The following values are all machine-learning estimates of the named functional's results, rather than calculations or measurements. Some random noise has been added.

For the work of adhesion (energy per area to part the interface into relaxed surfaces, leaving the impurity where the energy is lower) for the Ta(110)/TiN(001) (rock salt structure) interface after the addition of 1.1e15 H atoms per square centimetre (remark: not checked against measurements), the estimated r2SCAN value is 0.8 J m⁻².
Entry for Ag(001) in contact with TaSi2(0001) (C40 structure) across an interface containing a sheet density of 5.1e14 S atoms per cm² (remark: this method has passed no lab check, and failed one on pairs that react): estimated r2SCAN+rVV10 relaxed separation energy per unit area = 0.8 J m⁻².
With the estimated r2SCAN+rVV10 functional, the work of separation (relaxed, with the impurity staying on whichever surface gives the lower energy) for Cu(111)/Si-terminated W5Si3(110) (W5Si3 structure) with 9.7e14 atoms/cm² of O between film and substrate (remark: this method has passed no lab check, and failed one on pairs that react) works out to about 0.6 J m⁻².
The entry for the Pd(001)/NaTaO3(120) (orthorhombic perovskite structure) interface after the addition of 1.2e15 atoms/cm² of Mn (remark: this method failed a lab check: a work of adhesion's change between two substrates) records the estimated r2SCAN+rVV10 work of separation as 1.76 J m⁻².
For Rh(001) on HfO2(-111) (baddeleyite structure) with an amount of C equivalent to 1.00 ML where the two meet (remark: not checked against measurements), the relaxed film-substrate work of separation expected from estimated r2SCAN is 0.10 J m⁻².
When TiO2-terminated SrTiO3(001) (cubic perovskite structure) covered first with 3.3 atoms/nm² of H and then with Mo(110) (remark: this method failed a lab check: a work of adhesion's change between two substrates) is treated with estimated r2SCAN+rVV10, the interfacial work of separation (both surfaces relaxed, impurity retained by the one that binds it more strongly) is 1.83 J m⁻².
For an overlayer of Rh(111) on WO3(010) (monoclinic tungsten trioxide structure) with S at 10.8 atoms per nm² at the buried interface (remark: this method failed a lab check: a work of adhesion's change between two substrates), estimated r2SCAN+rVV10 gives the work of separation as about 0.5 J m⁻².
Estimated r2SCAN predicts the work of separation (relaxed, with the impurity staying on whichever surface gives the lower energy) for Cu(001) bonded to TaN-terminated Ta2N(-12-11) (ε-Fe2N structure) with 7.8 atoms/nm² of Cl in between (remark: not checked against measurements) to be about 0.02 J m⁻².
System: Sc(0001)/B-terminated HfB2(0001) (aluminium diboride structure) with 3.4 atoms/nm² of O between film and substrate (remark: not checked against measurements); functional: estimated r2SCAN; relaxed separation work: 6.63 J m⁻².
